Neural-network predictions:

Crystal, Method, Remark, Ec − EF at the interface [eV]
V on top of Ge(110), ML-r2SCAN with HSE06 band edges, this method failed a lab check, 0.58